In place of calculations or measurements, all entries below give a machine-learned model's estimate of what the named method would yield. Some random noise has been added.

In surrogate DFT-r2SCAN, the energy of segregation (dopant at the optimal interface site minus dopant in the semiconductor) associated with one Ta atom in an interstitial position at the interface of Ge(100) with an overlayer of HfSn (relaxed from COD 2310242) (remark: an idealized interface) is -3.1 eV.
The surrogate DFT-r2SCAN functional places the interface segregation energy (referenced to the dopant inside the semiconductor, negative if the best interface site attracts it) for an interstitial Al atom at the Si(110) face beneath a layer of Hf5Ge3 (remark: an idealized interface) at -3.04 eV.
The surrogate DFT-HSE06 prediction for the overall cluster binding energy (all species neutral, positive when more stable than the fully separated parts) of a monovacancy with one Se and three Be substituted in its first shell in diamond cubic silicon (No. 227) is 7.3 eV.
If surrogate DFT-HSE06 is used for the Mn–Fe complex ($\mathrm{Mn_{i}}$–$\mathrm{Fe_{Ge}}$) in zinc-blende Si$_{0.5}$Ge$_{0.5}$ (F$\bar{4}$3m, alloy with ordered site occupancy), the resulting E$_{bind}$ (isolated defects minus complex) for neutral pair from neutral constituents is 2.0 eV.
Q: What is the surrogate DFT-r2SCAN interfacial work of separation (both surfaces relaxed, impurity retained by the one that binds it more strongly) for the TiN(001)/zinc blende-type SiC(110) interface with Al impurities at 6.5e14 cm⁻² (remark: not checked against measurements)? A: about 0.82 J/m².
Using surrogate DFT-r2SCAN, we find that the dopant segregation energy for the NiGa/Si(111) interface with the Te_Si substitutional defect (remark: an idealized interface) is about -1.5 eV.
Method: surrogate DFT-HSE06; property: Eb for neutral defects (> 0 is attractive); structure: Zr on Ge's site next to interstitial Ti in diamond-cubic Ge (Fd-3m); value: 1.8 eV.
Method: surrogate DFT-HSE06; property: E_bind (neutral defects, energy released on pairing); structure: a defect pair of selenium incorporated on the germanium sublattice and a vacant silicon site (Se_Ge–Va_Si) in zinc-blende Si0.5Ge0.5 (F-43m, alloy in an ordered configuration); value: 2.5 eV.
For a system consisting of a defect pair in single-layer MoS2 with the Pt adatom next to Y substituting for Mo (remark: all defects neutral), the surrogate DFT-HSE06 binding energy is 2.50 eV.
The impurity-modified work of separation obtained with surrogate r2SCAN+rVV10 for the Cu(001)-on-Si2N2O(010) interface carrying N at 0.61 monolayer coverage (remark: this method failed its lab check) is 0.9 J/m².
Entry for Ni(001) deposited over S impurities at 5.1e14 cm⁻² on PtCoO2(01-12) (remark: this method has passed no lab check, and failed one on pairs that react): surrogate r2SCAN+rVV10 work of separation (relaxed separated slabs minus the joined interface, per unit area, with the impurity on its preferred side) = 1.3 J/m².
